# Output of a DFT surrogate for known or invented materials (not calculations)

According to ML-r²SCAN, Hf2Ni2Ir2GaAl (space group P-4m2) has an estimated VBM–CBM gap of 0.00 eV. At the ML-r²SCAN level, a (21-1)-oriented Mg<sub>2</sub>(SO<sub>4</sub>)S surface (space group P2<sub>1</sub>/c, monoclinic) shows an E<sub>vac</sub> − E<sub>VBM</sub> of 5.91 eV.